According to ML-r²SCAN, amorphous Al2O3 with a largely disordered ScSr overlayer (remark: a learned potential made the glass; this method failed a lab check) has an effective work function of 3.14 eV.

At the ML-r²SCAN level, LuSr on amorphous Al2O3 (remark: a learned potential made the glass; this method failed a lab check) shows an effective work function of 3.26 eV.

At the ML-r²SCAN level, amorphous SiO2 with an Y3Zn overlayer (remark: a learned potential made the glass; this method failed a lab check) shows an effective work function of 3.25 eV.

According to ML-r²SCAN, largely disordered MgRu on amorphous HfSiO4 with 4.5 O/nm² between them (remark: a learned potential made the glass; this method failed a lab check) has an effective work function of 4.06 eV.

At the ML-r²SCAN level, amorphous Al2O3 with an IrNb overlayer, interfacial oxygen 4.5 nm⁻² (remark: a learned potential made the glass; this method failed a lab check) shows an effective work function of 4.63 eV.

According to ML-r²SCAN, amorphous Al2O3 with a crystalline HfZrC2 overlayer (remark: a learned potential made the glass; this method failed a lab check) has an effective work function of 4.47 eV.

According to ML-r²SCAN, amorphous HfSiO4 with an AgMn overlayer (remark: a learned potential made the glass; this method failed a lab check) has an effective work function of 4.14 eV.

At the ML-r²SCAN level, amorphous HfSiO4 with a crystalline Hf3ZrN4 overlayer (remark: a learned potential made the glass; this method failed a lab check) shows an effective work function of 4.77 eV.

At the ML-r²SCAN level, amorphous Al2O3 with a crystalline Cd3HfN4 overlayer (remark: a learned potential made the glass; this method failed a lab check) shows an effective work function of 4.09 eV.

At the ML-r²SCAN level, amorphous HfSiO4 with a ZnPb overlayer (remark: a learned potential made the glass; this method failed a lab check) shows an effective work function of 4.21 eV.

At the ML-r²SCAN level, NbTc on amorphous HfO2 (remark: a learned potential made the glass; this method failed a lab check) shows an effective work function of 3.86 eV.

According to ML-r²SCAN, amorphous HfSiO4 with a W3Al overlayer (remark: a learned potential made the glass; this method failed a lab check) has an effective work function of 4.11 eV.

At the ML-r²SCAN level, amorphous HfO2 with a crystalline NbTaC2 overlayer, interfacial oxygen 2 nm⁻² (remark: a learned potential made the glass; this method failed a lab check) shows an effective work function of 4.81 eV.

According to ML-r²SCAN, amorphous ZrO2 with a largely disordered HfPt overlayer (remark: a learned potential made the glass; this method failed a lab check) has an effective work function of 3.66 eV.

At the ML-r²SCAN level, amorphous Al2O3 with a largely disordered ReLa overlayer (remark: a learned potential made the glass; this method failed a lab check) shows an effective work function of 3.17 eV.

According to ML-r²SCAN, amorphous HfO2 with a largely disordered AgCd overlayer (remark: a learned potential made the glass; this method failed a lab check) has an effective work function of 4.03 eV.

According to ML-r²SCAN, HfRu on amorphous ZrO2 (remark: a learned potential made the glass; this method failed a lab check) has an effective work function of 3.84 eV.

According to ML-r²SCAN, amorphous ZrO2 with a Ta3Pb overlayer (remark: a learned potential made the glass; this method failed a lab check) has an effective work function of 4.11 eV.

At the ML-r²SCAN level, amorphous SiO2 with a Zr3Ga overlayer (remark: a learned potential made the glass; this method failed a lab check) shows an effective work function of 3.80 eV.

According to ML-r²SCAN, amorphous Al2O3 with a crystalline W3HfN4 overlayer, interfacial oxygen 4.5 nm⁻² (remark: a learned potential made the glass; this method failed a lab check) has an effective work function of 4.90 eV.

At the ML-r²SCAN level, amorphous HfO2 with a crystalline RhTi overlayer (remark: a learned potential made the glass; this method failed a lab check) shows an effective work function of 3.93 eV.

According to ML-r²SCAN, RuW on amorphous ZrO2 with 2 O/nm² between them (remark: a learned potential made the glass; this method failed a lab check) has an effective work function of 4.30 eV.

According to ML-r²SCAN, amorphous SiO2 with a crystalline Ti3NdN4 overlayer (remark: a learned potential made the glass; this method failed a lab check) has an effective work function of 3.21 eV.

At the ML-r²SCAN level, amorphous SiO2 with a Bi3Cr overlayer (remark: a learned potential made the glass; this method failed a lab check) shows an effective work function of 4.08 eV.